## LaHfCo2N2 (P63/mmc)
ML-DFT-r2SCAN results
resistivity times mean free path along worst axis: 64 ×10⁻¹⁶ Ω m²

## SrSc2GaCo (No. 123)
ML-DFT-r2SCAN results
resistivity times mean free path along worst axis: 42.4 ×10⁻¹⁶ Ω m²

## La7In6Co4Ag17 (No. 6)
ML-DFT-r2SCAN results
resistivity times mean free path along worst axis: 56 ×10⁻¹⁶ Ω m²

## Sn3Pd4Sr (No. 166)
ML-DFT-r2SCAN results
resistivity times mean free path along worst axis: 39.2 ×10⁻¹⁶ Ω m²

## Ca2ZrPd9 (No. 127)
ML-DFT-r2SCAN results
resistivity times mean free path along worst axis: 20.7 ×10⁻¹⁶ Ω m²

## La5InGa4 (No. 123)
ML-DFT-r2SCAN results
resistivity times mean free path along worst axis: 40.9 ×10⁻¹⁶ Ω m²

## Sr2InAl2 (No. 12)
ML-DFT-r2SCAN results
resistivity times mean free path along worst axis: 63 ×10⁻¹⁶ Ω m²

## Si6AlCu2 (No. 12)
ML-DFT-r2SCAN results
resistivity times mean free path along worst axis: 63 ×10⁻¹⁶ Ω m²

## La3Mg8Fe8Cu2Rh2 (Cmmm)
ML-DFT-r2SCAN results
resistivity times mean free path along worst axis: 39.2 ×10⁻¹⁶ Ω m²

## TiHf2InSb2 (I4mm)
ML-DFT-r2SCAN results
resistivity times mean free path along worst axis: 45.2 ×10⁻¹⁶ Ω m²

## μ-Mo6Fe7
ML-DFT-r2SCAN results
resistivity times mean free path along worst axis: 21.7 ×10⁻¹⁶ Ω m²

## Ba2Mg4Sn3Bi (No. 115)
ML-DFT-r2SCAN results
resistivity times mean free path along worst axis: 454 ×10⁻¹⁶ Ω m²